{"compound": "Li2SrThSe4", "space_group": "P2/m", "system": "point defect V_Li", "method": "ML-r²SCAN+rVV10 with HSE06 band edges", "remark": "further charges may be stable", "acceptor ionization energy (0/-) [eV]": 0.34}
{"compound": "MgSiAsSb", "space_group": "I212121", "system": "Sb vacancy", "method": "ML-DD-RSH-CAM", "remark": "further charges may be stable", "acceptor ionization energy (0/-) [eV]": 0.67}
{"compound": "HoAgSe2", "space_group": "P212121", "system": "Ag on Ho's site", "method": "ML-DD-RSH-CAM", "remark": "further charges may be stable; 4f levels left out", "acceptor ionization energy (0/-) [eV]": 0.07}
{"compound": "SrTa2O6", "space_group": "Pbam", "system": "Ta vacancy", "method": "ML-r²SCAN with HSE06 band edges", "remark": "further charges may be stable", "acceptor ionization energy (0/-) [eV]": 1.60}
{"compound": "Rb2AgNbS4", "space_group": "Fddd", "system": "N on S's site", "method": "ML-r²SCAN+rVV10 with HSE06 band edges", "remark": "further charges may be stable", "acceptor ionization energy (0/-) [eV]": 1.15}
{"compound": "WMoTe2Se2", "space_group": "P-6m2", "system": "vanadium-for-tungsten substitution", "method": "ML-r²SCAN+rVV10 with HSE06 band edges", "remark": "further charges may be stable", "acceptor ionization energy (0/-) [eV]": 0.17}
{"compound": "Cu2ZnSiTe2S2", "space_group": "C2", "system": "point defect Al_Si", "method": "ML-HSE06", "remark": "further charges may be stable", "acceptor ionization energy (0/-) [eV]": 0.06}
{"compound": "ThScAu2InSn", "space_group": "I-4", "system": "Nd on Sn's site", "method": "ML-r²SCAN with HSE06 band edges", "remark": "further charges may be stable; 4f levels left out", "acceptor ionization energy (0/-) [eV]": 0.03}
{"compound": "Ga5As3S3", "space_group": "Pmm2", "system": "point defect V_S", "method": "ML-DD-RSH-CAM", "remark": "further charges may be stable", "acceptor ionization energy (0/-) [eV]": 1.71}
{"compound": "ReMoSe4", "space_group": "Cmm2", "system": "point defect Nb_Mo", "method": "ML-r²SCAN+rVV10 with HSE06 band edges", "remark": "further charges may be stable", "acceptor ionization energy (0/-) [eV]": 0.09}
{"compound": "BaEr2Te4", "space_group": "Pnma", "system": "point defect Sb_Te", "method": "ML-HSE06", "remark": "further charges may be stable; 4f levels left out", "acceptor ionization energy (0/-) [eV]": 0.38}
{"compound": "CdZn4Se5", "space_group": "R3m", "system": "point defect N_Se", "method": "ML-HSE06", "remark": "further charges may be stable", "acceptor ionization energy (0/-) [eV]": 0.09}